Fr2NaTbCl6 (No. 225), Mn_Tb center, at the chemical potential limit most favorable to the defect by ML-r²SCAN+rVV10 with HSE06 band edges (remark: further charges may be stable) -> defect formation enthalpy with the Fermi energy at midgap -0.2 eV
InAlAs2 (No. 115), Cu_Al center by an ML model of the study of a defect (r²SCAN+rVV10, against HSE06's band edges) (remark: further charges may be stable) -> defect formation energy for a midgap Fermi level, minimized over the allowed atomic chemical potentials 0.9 eV
SrCa4O5 (No. 12), Li_Sr center, at the chemical potential limit most favorable to the defect by ML-r²SCAN with HSE06 band edges (remark: further charges may be stable) -> defect formation enthalpy with the Fermi energy at midgap -0.2 eV
SiS2 (silicon disulfide) (No. 72), Al_Si center by an ML model of the study of a defect (r²SCAN+rVV10, against HSE06's band edges) (remark: further charges may be stable) -> defect formation energy for a midgap Fermi level, minimized over the allowed atomic chemical potentials 0.2 eV
antiperovskite Sr3GeO (No. 62), C_i center by an ML model of the study of a defect (r²SCAN+rVV10, against HSE06's band edges) (remark: further charges may be stable) -> defect formation energy for a midgap Fermi level, minimized over the allowed atomic chemical potentials 2.7 eV
cubic ruthenium ditelluride, F_Te center, at the chemical potential limit most favorable to the defect by ML-r²SCAN with HSE06 band edges (remark: further charges may be stable) -> defect formation enthalpy with the Fermi energy at midgap 1.6 eV
SrZnPF (P4/nmm), O on P's site, in the growth that favours it most by ML-r²SCAN with HSE06 band edges (remark: further charges may be stable) -> defect formation enthalpy with the Fermi energy at midgap 1.8 eV
MgSb(BF4)2F3 (No. 146), Al_F center, at the chemical potential limit most favorable to the defect by ML-r²SCAN+rVV10 with HSE06 band edges (remark: further charges may be stable) -> defect formation enthalpy with the Fermi energy at midgap 4.6 eV
Ag2SO4 (silver sulfate) (No. 70), Ta_Ag center, at the chemical potential limit most favorable to the defect by ML-r²SCAN with HSE06 band edges (remark: further charges may be stable) -> defect formation enthalpy with the Fermi energy at midgap 4.4 eV
PbTi3O7 (No. 11), V_Pb center, at the chemical potential limit most favorable to the defect by ML-r²SCAN with HSE06 band edges (remark: further charges may be stable) -> defect formation enthalpy with the Fermi energy at midgap 0.7 eV
Tm2S3 (P21/m), La on Tm's site by an ML model of the study of a defect (r²SCAN, against HSE06's band edges, with one trapped carrier's self-interaction removed) (remark: further charges may be stable) -> defect formation energy for a midgap Fermi level, minimized over the allowed atomic chemical potentials 0.4 eV
ScAl3N4 (Amm2), interstitial H by an ML model of the study of a defect (r²SCAN, against HSE06's band edges) (remark: further charges may be stable) -> defect formation energy for a midgap Fermi level, minimized over the allowed atomic chemical potentials 1.0 eV
Al2SiO5 (Pnma), interstitial Li, in the growth that favours it most by ML-r²SCAN with HSE06 band edges (remark: further charges may be stable) -> defect formation enthalpy with the Fermi energy at midgap 0.2 eV
Ag3NbS4 (No. 215), N_S center, at the chemical potential limit most favorable to the defect by ML-r²SCAN+rVV10 with HSE06 band edges (remark: further charges may be stable) -> defect formation enthalpy with the Fermi energy at midgap 3.0 eV
CaVSeO6 (P-31c), interstitial O, in the growth that favours it most by ML-r²SCAN with HSE06 band edges (remark: further charges may be stable) -> defect formation enthalpy with the Fermi energy at midgap 2.6 eV
Cu2GaAlSe4 (I-42m), Mg on Cu's site, in the growth that favours it most by ML-r²SCAN with HSE06 band edges (remark: further charges may be stable) -> defect formation enthalpy with the Fermi energy at midgap 0.5 eV
K2GeSe3 (No. 2), S_Ge center, at the chemical potential limit most favorable to the defect by ML-r²SCAN+rVV10 with HSE06 band edges (remark: further charges may be stable) -> defect formation enthalpy with the Fermi energy at midgap 1.2 eV
YAgSe2 (No. 19), Br_Se center, at the chemical potential limit most favorable to the defect by ML-r²SCAN with HSE06 band edges (remark: further charges may be stable) -> defect formation enthalpy with the Fermi energy at midgap 0.9 eV
BeGeN2 (I-42d), interstitial Co by an ML model of the study of a defect (r²SCAN, against HSE06's band edges) (remark: further charges may be stable) -> defect formation energy for a midgap Fermi level, minimized over the allowed atomic chemical potentials 5.7 eV
Rb2CdCl4 (I4/mmm), Cd on Rb's site, in the growth that favours it most by ML-r²SCAN+rVV10 with HSE06 band edges (remark: further charges may be stable) -> defect formation enthalpy with the Fermi energy at midgap 0.3 eV
SbSiTe3 (No. 148), F_Te center, at the chemical potential limit most favorable to the defect by ML-r²SCAN+rVV10 with HSE06 band edges (remark: further charges may be stable) -> defect formation enthalpy with the Fermi energy at midgap 1.4 eV
Cs3Ir2H9 (No. 167), Ir_Cs center, at the chemical potential limit most favorable to the defect by ML-r²SCAN+rVV10 with HSE06 band edges (remark: further charges may be stable) -> defect formation enthalpy with the Fermi energy at midgap 3.1 eV
SrAl4O7 (strontium dialuminate) (No. 15), As_O center, at the chemical potential limit most favorable to the defect by ML-r²SCAN with HSE06 band edges (remark: further charges may be stable) -> defect formation enthalpy with the Fermi energy at midgap 3.2 eV
Si2ON2 (disilicon dinitride oxide) (No. 36), S_N center, at the chemical potential limit most favorable to the defect by ML-r²SCAN with HSE06 band edges (remark: further charges may be stable) -> defect formation enthalpy with the Fermi energy at midgap 2.7 eV
Fe4Hf3O12 (P-1), Hf on Fe's site, in the growth that favours it most by ML-r²SCAN with HSE06 band edges (remark: further charges may be stable) -> defect formation enthalpy with the Fermi energy at midgap -0.1 eV
BaO (barium oxide) (No. 194), Cl_O center, at the chemical potential limit most favorable to the defect by ML-r²SCAN with HSE06 band edges (remark: further charges may be stable) -> defect formation enthalpy with the Fermi energy at midgap 0.3 eV
Sr2PO3N (No. 62), Sc_Sr center, at the chemical potential limit most favorable to the defect by ML-r²SCAN with HSE06 band edges (remark: further charges may be stable) -> defect formation enthalpy with the Fermi energy at midgap 1.4 eV
MgCd2ZnSe4 (No. 82), Li_Cd center, at the chemical potential limit most favorable to the defect by ML-r²SCAN+rVV10 with HSE06 band edges (remark: further charges may be stable) -> defect formation enthalpy with the Fermi energy at midgap 0.3 eV
Sr2RhNbO6 (Fm-3m), Rb on Sr's site, in the growth that favours it most by ML-r²SCAN+rVV10 with HSE06 band edges (remark: further charges may be stable) -> defect formation enthalpy with the Fermi energy at midgap 0.4 eV
chalcopyrite magnesium germanium arsenide, Ir_Mg center by an ML model of the study of a defect (r²SCAN, against HSE06's band edges) (remark: further charges may be stable) -> defect formation energy for a midgap Fermi level, minimized over the allowed atomic chemical potentials 2.9 eV
YBeAlO4 (No. 62), Pt_i center by an ML model of the study of a defect (r²SCAN, against HSE06's band edges) (remark: further charges may be stable) -> defect formation energy for a midgap Fermi level, minimized over the allowed atomic chemical potentials 5.6 eV
Cd3BeS4 (I-42m), Ga on Be's site by an ML model of the study of a defect (r²SCAN, against HSE06's band edges) (remark: further charges may be stable) -> defect formation energy for a midgap Fermi level, minimized over the allowed atomic chemical potentials -0.7 eV